Surrogate-model predictions (not first-principles results):

ML-r2SCAN meta-GGA predicts that the sodium uranium tin oxide Na$_{2}$USnO$_{6}$ (P2$_{1}$/c) has a bulk modulus B of 116 GPa.
ML-HSE06 hybrid DFT predicts that the (111) surface of TiSe2 (P21/c) (from the bulk band edges) has an ionization energy of 5.76 eV.
ML-DFT (PBEsol) gives intermetallic PaU$_{3}$MoRe (Fm$\bar{3}$m) a G of 66 GPa.
ML-r2SCAN with hybrid band edges predicts that amorphous Ta0.8Hf0.2Te2.4 on GaN (remark: a learned potential made the glass; this method failed a lab check) has a conduction-band offset ΔE$_{c}$ (Ta$_{0.8}$Hf$_{0.2}$Te$_{2.4}$ relative to GaN) of 0.90 eV.
ML-r2SCAN with HSE06 band edges gives the C$_{Sn}$ defect in tin oxide SnO$_{2}$ (Pnnm) (remark: further charges may be stable) a trap level E$_{t}$ − E$_{v}$ (-/0) of 3.48 eV.
ML-PBEsol+U gives LaZrSbO6 (P-1) (remark: without LO-TO splitting) a top zone-centre optical mode of 712 cm-1.
ML-r2SCAN, quasi-harmonic to first order gives the niobium manganese zinc carbide Nb$_{3}$MnZn$_{2}$C (Fd$\bar{3}$m) an α$_{V}$/3 at 300 K (r2SCAN) of 8.2 ×10⁻⁶ K⁻¹.
ML-r2SCAN meta-GGA gives the (01-15) surface of RhCrS2 (R-3m) a γ$_{surf}$ of 0.83 J m⁻².